Estimates, from a fitted model

ML-estimated Debye characteristic temperature [kelvin]:
TbNi0.72Bi1.07As1.07 = 219
Co1.0625Al0.1875Ge = 473
BaNi2Al9 = 429
dicobalt trioxide = 619
Ba2Ho0.99Lu0.01Cu3O6.85 = 384
tetragonal Sm3Ni2B2N3 (I4/mmm, No. 139) = 358
Y3Ti2ZnSi3Au3 = 312
Ce2Co3Cu9As7 = 278